These calculated values have been blurred a little, so none is exact.

The table lists the approximate DFT-r2SCAN energy relative to the main interface site (in place of N, in the interior of Al0.25Ga0.75N) for S in place of N at the interface of Al0.25Ga0.75N on GaN(0001) (2.85×10¹⁴ per cm²) as about 0.2 eV.
The table lists the approximate DFT-r2SCAN energy relative to the main interface site (in place of Ga, in the fifth atomic layer of GaN) for Zn in place of Al or Ga at the interface of AlN on GaN(0001) (2.85×10¹⁴ per cm²) as about 0.01 eV.
In approximate DFT-r2SCAN, the energy relative to the main interface site (in place of Si, in the interior of Si) associated with an interfacial Te_Ge or Te_Si defect in the Si0.5Ge0.5/Si(111) heterostructure (sheet concentration of 1.95×10¹⁴ atoms/cm²) (remark: the alloy is an ordered stand-in) is 0.0 eV.
According to approximate DFT-HSE06, the energy relative to the main interface site (in place of N, in the interior of GaN) for the Bi-on-N substitutional defect at the interface of In0.25Ga0.75N on (0001)-oriented GaN (sheet concentration of 2.85×10¹⁴ atoms/cm²) equals 0.67 eV.
